Estimates for ideal, clean interfaces

Compound & Theory & Remark & Work of separation [J/m²] \\
\hline
TeO$_{2}$(101) [P4$_{1}$2$_{1}$2] with a Nb(100) [Im$\bar{3}$m] overlayer & ML-r2SCAN+rVV10 & this method failed a lab check: work of separation & 3.6 \\
P6/mmm NdGa2(0001) on P-31m InSiTe3(0001) & ML-r2SCAN+rVV10 & this method failed a lab check: work of separation & 1.9 \\
YbHg(110) [Pm$\bar{3}$m] with a BaMoO$_{3}$(111) [Pm$\bar{3}$m] overlayer & ML-r2SCAN+rVV10 & - & 2.3 \\
C(110) [Fd$\bar{3}$m] with a Na$_{3}$OCl(110) [Pm$\bar{3}$m] overlayer & ML-r2SCAN+rVV10 & - & 0.7 \\
ScN(100) [Fm$\bar{3}$m] with a Fe$_{2}$B(001) [I4/mcm] overlayer & ML-r2SCAN+rVV10 & this method failed a lab check: work of separation & 1.9 \\
BaMg$_{2}$As$_{2}$(10$\bar{1}$1) [P$\bar{3}$m1] with a MgH$_{2}$(100) [P4$_{2}$/mnm] overlayer & ML-r2SCAN+rVV10 & - & 0.5 \\
RuAl(110) bonded to WO$_{2}$(100) & ML-r2SCAN+rVV10 & this method has passed no lab check, and failed one on pairs that react & 2.3 \\
Bi(0001) bonded to NbC(001) & ML-r2SCAN+rVV10 & this method has passed no lab check, and failed one on pairs that react & 0.7 \\
SnO$_{2}$(101) [P4$_{2}$/mnm] with a SrGa$_{4}$O$_{7}$(100) [C2/c] overlayer & ML-r2SCAN+rVV10 & - & 2.2 \\
Y$_{2}$Ge$_{2}$O$_{7}$(001) [P4$_{3}$2$_{1}$2] with a LuN(100) [Fm$\bar{3}$m] overlayer & ML-r2SCAN+rVV10 & - & 1.5 \\
Cmcm Pd3Te2(021) on R-3m Bi2Te3(0001) & ML-r2SCAN+rVV10 & this method failed a lab check: work of separation & 0.7 \\
Pm-3m NbIr3(110) on P4/nmm WO3(001) & ML-r2SCAN+rVV10 & this method failed a lab check: work of separation & 1.5 \\
MgB$_{2}$(10$\bar{1}$0) [P6/mmm] with a Zr$_{2}$Se(010) [Pnnm] overlayer & ML-r2SCAN+rVV10 & - & 4.8 \\
Hf$_{2}$Ge(101) [I4/mcm] with a HfB$_{2}$(10$\bar{1}$1) [P6/mmm] overlayer & ML-r2SCAN+rVV10 & - & 3.6 \\
Y(0001) bonded to YB$_{6}$(111) & ML-r2SCAN+rVV10 & this method has passed no lab check, and failed one on pairs that react & 2.5 \\
SrTl(111) [Pm$\bar{3}$m] with a C(0001) [P6$_{3}$/mmc] overlayer & ML-r2SCAN+rVV10 & - & 0.7 \\